According to ML-r²SCAN+U, Ca2OF5 (space group Pnna) (remark: without LO-TO splitting) has a maximum zone-center phonon frequency (no LO-TO splitting) of 1203 cm-1.
At the ML-r²SCAN level, SiZn2F8 (space group P4/mcc) (remark: without LO-TO splitting) shows a maximum zone-center phonon frequency (no LO-TO splitting) of 775 cm-1.
At the ML-r²SCAN level, Co2Mn3Te (space group Immm) (remark: without LO-TO splitting) shows a maximum zone-center phonon frequency (no LO-TO splitting) of 268 cm-1.
According to ML-r²SCAN, KCa2(HCO4)(H2CO4)3·2H2O (space group P1) (remark: without LO-TO splitting) has a maximum zone-center phonon frequency (no LO-TO splitting) of 3571 cm-1.
At the ML-r²SCAN level, Ca3CdO4 (space group Pmmm) (remark: without LO-TO splitting) shows a maximum zone-center phonon frequency (no LO-TO splitting) of 475 cm-1.
According to ML-r²SCAN, Ir5Ta4Sb5 (space group R-3m) (remark: without LO-TO splitting) has a maximum zone-center phonon frequency (no LO-TO splitting) of 225 cm-1.
According to ML-r²SCAN+rVV10, Np2NaCs3S6 (space group C2/m) (remark: without LO-TO splitting) has a maximum zone-center phonon frequency (no LO-TO splitting) of 291 cm-1.
According to ML-r²SCAN+rVV10, La16Y7HfBi24 (space group Pmmm) (remark: without LO-TO splitting) has a maximum zone-center phonon frequency (no LO-TO splitting) of 152 cm-1.
According to ML-r²SCAN, Rb2MgBr4 (space group Cmmm) (remark: without LO-TO splitting) has a maximum zone-center phonon frequency (no LO-TO splitting) of 246 cm-1.
According to ML-r²SCAN, MoSn7O16 (space group Immm) (remark: without LO-TO splitting) has a maximum zone-center phonon frequency (no LO-TO splitting) of 778 cm-1.
At the ML-r²SCAN+U level, Pb2BaF6 (space group P-3m1) (remark: without LO-TO splitting) shows a maximum zone-center phonon frequency (no LO-TO splitting) of 339 cm-1.
According to ML-r²SCAN+U, Sr2NiSeO6 (space group C2/c) (remark: without LO-TO splitting) has a maximum zone-center phonon frequency (no LO-TO splitting) of 742 cm-1.
According to ML-r²SCAN+U, YSbGeO5 (space group P-1) (remark: without LO-TO splitting) has a maximum zone-center phonon frequency (no LO-TO splitting) of 840 cm-1.
At the ML-r²SCAN level, ZnZr8C4 (space group I4/m) (remark: without LO-TO splitting) shows a maximum zone-center phonon frequency (no LO-TO splitting) of 576 cm-1.
According to ML-r²SCAN, Sr4GeSiBi4O14 (space group Pnma) (remark: without LO-TO splitting) has a maximum zone-center phonon frequency (no LO-TO splitting) of 945 cm-1.
According to ML-r²SCAN, Zn2Tl3F7 (space group I4/mmm) (remark: without LO-TO splitting) has a maximum zone-center phonon frequency (no LO-TO splitting) of 420 cm-1.
According to ML-r²SCAN, ZnMn6F12 (space group R-3) (remark: without LO-TO splitting) has a maximum zone-center phonon frequency (no LO-TO splitting) of 455 cm-1.
According to ML-r²SCAN+U, TeScO5P (space group P21/c) (remark: without LO-TO splitting) has a maximum zone-center phonon frequency (no LO-TO splitting) of 1113 cm-1.
According to ML-r²SCAN, Cs2RbRhC6N6 (space group P21/c) (remark: without LO-TO splitting) has a maximum zone-center phonon frequency (no LO-TO splitting) of 2272 cm-1.
According to ML-r²SCAN, Ti15ZrCa8O40 (space group Cm) (remark: without LO-TO splitting) has a maximum zone-center phonon frequency (no LO-TO splitting) of 813 cm-1.
At the ML-r²SCAN level, Nd2PbCu2 (space group P3m1) (remark: without LO-TO splitting) shows a maximum zone-center phonon frequency (no LO-TO splitting) of 159 cm-1.
According to ML-r²SCAN, YTaO4 (space group C2) (remark: without LO-TO splitting) has a maximum zone-center phonon frequency (no LO-TO splitting) of 819 cm-1.
At the ML-r²SCAN+rVV10 level, bismuth diselenide (space group P21) (remark: without LO-TO splitting) shows a maximum zone-center phonon frequency (no LO-TO splitting) of 243 cm-1.
According to ML-r²SCAN+rVV10, K2S (space group Pnma) (remark: without LO-TO splitting) has a maximum zone-center phonon frequency (no LO-TO splitting) of 210 cm-1.